Estimated by a model fitted to DFT

ZrB2 (0001) covered by ErMg (110) | estimated r2SCAN+rVV10 | work of separation: 4.21 J/m²
CaPdF6 (11-20) covered by BaNbO3 (111) | estimated r2SCAN+rVV10 (remark: this method failed a lab check: work of separation) | work of separation: 5.08 J/m²
P6/mmm YbSi2(11-21) on Fm-3m Al(100) | estimated r2SCAN+rVV10 | work of separation: 1.82 J/m²
Cr3Si (110) covered by Nb (110) | estimated r2SCAN+rVV10 | work of separation: 5.33 J/m²
Bi2Ir2O7 (111) covered by CoPt (101) | estimated r2SCAN+rVV10 | work of separation: 2.2 J/m²
TaN-terminated ε-TaN-structured TaN (11−21) covered by Cd (0001) | estimated r2SCAN+rVV10 (remark: this method has passed no lab check, and failed one on pairs that react) | work of separation: 1.71 J/m²
InSb (111)B covered by Ti2AlC (0001) | estimated r2SCAN+rVV10 (remark: this method failed a lab check: work of separation) | work of separation: 3.2 J/m²
CaAl4O7 (100) covered by SrAgP (10-12) | estimated r2SCAN+rVV10 | work of separation: 1.06 J/m²